Rough figures, taken from calculations and perturbed at random.

According to approximate r²SCAN, the migration barrier for 3D percolation for V_Au-mediated Al_Au diffusion in Au equals 0.11 eV.
At the approximate r²SCAN with hybrid band edges level, the electron tunneling barrier for amorphous Al0.6Dy0.4O1.5 on GaN (remark: a learned potential made the glass; this method failed a lab check: barrier for electrons; 4f levels left out) is 1.76 eV.
Going by approximate HSE06 + SOC, the ΔEv (first layer relative to the second layer) for the In0.375Al0.625P–Zn0.5625Mg0.4375S0.75Se0.25 heterointerface on a (110) GaAs0.3125P0.6875 substrate should be 1.1 eV.
Q: What is the approximate HSE06 pairing energy (energy cost of separating the pair) for neutral defects for the complex formed by Al-site Mg and Al-site Hf (Mg_Al–Hf_Al) in alpha-Al2O3 (R-3c)? A: 6.73 eV.
In the case of Sn migration by the interstitial mechanism in GaN (P63mc, wurtzite, charge +2), the barrier to migration along the (0 0 1) plane from approximate r²SCAN is about 1.61 eV.
For an IrSi/CdTe (001) Schottky contact (remark: this method failed a lab check: a barrier's change between two contacts on one III–V crystal; this method failed a lab check: a barrier's change between two nitrides or other such compounds on Si or Ge), the approximate r²SCAN with HSE06 band edges p-SBH is 1.0 eV.
Density functional theory with approximate r²SCAN+rVV10 with HSE06 band edges puts the ΔEc (film relative to the substrate) for tetragonal BaSrTi2O6 (100) [perovskite (110)] on top of cubic MgAl2O4 (110) at about -2.98 eV.
For a system consisting of the complex formed by O-site N and O-site Cl (N_O–Cl_O) in monoclinic O2Zr (P21/c) (remark: at or just beyond a band edge in HSE06), the approximate PBE0 (1-/2-) level's depth below the conduction band minimum is 0.16 eV.
Using approximate r²SCAN, we find that the metastable (1+/0) level relative to the valence band maximum for the complex formed by O-site N and La-site Al (N_O–Al_La) in hexagonal La2O3 (P-3m1) is about 1.19 eV.
Applied to the complex formed by N-site S and Ga-site In (S_N–In_Ga) in GaN, approximate HSE06 gives the pairing energy (energy cost of separating the pair) for neutral defects as about 0.07 eV.
